Surrogate-model predictions

estimated DFT-HSE06 run on romarchite (tin monoxide), Ga_Sn–As_O pair finished: pairing energy for neutral defects (energy released on pairing) = 0.95 eV
estimated DFT-HSE06 run on monoclinic HZO (HfZrO4) (No. 7), V_O–In_Zr pair, chemically ordered alloy finished: pairing energy for (In_Zr-V_O)^{2-} formed from In_Zr^{-} + V_O^{-} (energy released on pairing) = 0.89 eV
ML-DFT-HSE06 run on wurtzite aluminum nitride (No. 186), Sn_Al–Ca_Al pair finished: pairing energy for (Ca_Al-Sn_Al)^{2-} formed from Ca_Al^{-} + Sn_Al^{-} (energy released on pairing) = -0.23 eV
estimated DFT-HSE06 run on 4H-silicon carbide, Ni_i–Cl_C pair finished: pairing energy for neutral defects (energy released on pairing) = 1.09 eV
estimated DFT-HSE06 run on monoclinic ZrO2 (P21/c), Ca on Zr's site next to a vacancy of Zr finished: pairing energy for (Ca_Zr-V_Zr)^{0} formed from Ca_Zr^{0} + V_Zr^{0} (energy released on pairing) = 1.23 eV
ML-DFT-HSE06 run on monoclinic IGZO (InGaZnO4) (No. 10), Zn_Ga–Te_O pair, chemically ordered alloy finished: pairing energy for (Te_O-Zn_Ga)^{3+} formed from Te_O^{3+} + Zn_Ga^{0} (energy released on pairing) = 2.52 eV
ML-estimated DFT-HSE06 run on rocksalt magnesium oxide, Te_O–C_O pair finished: pairing energy for (C_O-Te_O)^{2+} formed from C_O^{2+} + Te_O^{0} (energy released on pairing) = 2.24 eV
estimated DFT-HSE06 run on alpha-quartz silica, N_i–V_Si pair finished: pairing energy for (V_Si-N_i)^{2+} formed from V_Si^{0} + N_i^{2+} (energy released on pairing) = 4.36 eV
surrogate DFT-HSE06 run on C (Fd-3m), Mg on C's site next to interstitial Li finished: pairing energy for (Mg_C-Li_i)^{0} formed from Mg_C^{-} + Li_i^{+} (energy released on pairing) = 3.44 eV
ML-DFT-HSE06 run on zincblende SiGe (No. 216), Na_i–Sb_Ge pair, chemically ordered alloy finished: pairing energy for EF at midgap (energy released on pairing) = -0.29 eV
ML-DFT-HSE06 run on wurtzite gallium nitride (No. 186), Ti_Ga–P_N pair finished: pairing energy for neutral defects (energy released on pairing) = 0.19 eV
estimated DFT-HSE06 run on β-silicon nitride (No. 176), C_N–Br_N pair finished: pairing energy for (Br_N-C_N)^{+} formed from Br_N^{2+} + C_N^{-} (energy released on pairing) = 1.53 eV